| Compound | Symmetry | Method | Remark | Result |
|---|---|---|---|---|
| monoclinic Cu2MgSiTe3S | Cm | ML-DD-RSH-CAM with spin-orbit coupling | - | predicted bandgap energy 1.85 eV |
| a-Al0.9Ho0.1O1.29N0.14/Si gate stack | - | ML-r²SCAN with hybrid band edges | a learned potential made the glass; this method failed a lab check; 4f levels left out | CBM of Al0.9Ho0.1O1.29N0.14 relative to Si 1.47 eV |
| amorphous HfO2-ZrO2-Al2O3-SiO2 (molar ratio 70.2:16:6.4:7.4) | - | ML-r²SCAN+rVV10 | a learned potential made the glass | formation energy E_f -3.61 eV/atom |
| hexagonal Lu-Zr compound Lu3Zr (10-11) surface | P63/mmc | ML-r2SCAN | - | surface energy 1.32 J/m^2 |